Machine-learning estimates, not calculations

* ZnPtF6(01-12) on GdScO3(110): ML-predicted r²SCAN+rVV10 interface separation energy 1.5 J m-2
* I4/mmm Mn2Au(110) on Pbam Ru5Si3(100): ML-predicted r²SCAN+rVV10 interface separation energy 3.5 J m-2
* GeSe(100) on NaYS2(0001): ML-predicted r²SCAN+rVV10 interface separation energy 0.4 J m-2
* Nb2Se3(10-1) on tetragonal HfO2(100): ML-predicted r²SCAN+rVV10 (remark: this method failed a lab check: work of separation) interface separation energy 0.8 J m-2
* InS(010) on NaLuS2(0001): ML-predicted r²SCAN+rVV10 interface separation energy 0.5 J m-2
* Pd4S(001) on Rb2Te(111): ML-predicted r²SCAN+rVV10 (remark: this method failed a lab check: work of separation) interface separation energy 1 J m-2
* Bi2Sn2O7(110) on KHgF3(110): ML-predicted r²SCAN+rVV10 interface separation energy 1.1 J m-2
* Pt(100) on BaZnOS(010): ML-predicted r²SCAN+rVV10 (remark: this method failed a lab check: work of separation) interface separation energy 1.8 J m-2
* TiSi2(010) (Fddd) on SrSn2As2(0001): ML-predicted r²SCAN+rVV10 interface separation energy 1 J m-2
* BaPd(010) on PrPt2(110): ML-predicted r²SCAN+rVV10 interface separation energy 1.8 J m-2
* Ga(010) bonded to rock salt-structured TiN(110): ML-predicted r²SCAN+rVV10 (remark: this method has passed no lab check, and failed one on pairs that react) work of interfacial separation per unit area 2.3 J m-2
* Mg(10-10) on Cu2CdSnTe4(101): ML-predicted r²SCAN+rVV10 (remark: this method failed a lab check: work of separation) interface separation energy 1.2 J m-2
* Ag2SeO4(001) on ScAl3C3(0001): ML-predicted r²SCAN+rVV10 interface separation energy 2.5 J m-2
* ZnSb2O6(100) on BeS(100): ML-predicted r²SCAN+rVV10 interface separation energy 2.2 J m-2
* Ti3InN(100) on Na(110): ML-predicted r²SCAN+rVV10 interface separation energy 1 J m-2
* Hf3Al3C5(0001) on NaErS2(10-14): ML-predicted r²SCAN+rVV10 (remark: this method failed a lab check: work of separation) interface separation energy 1.4 J m-2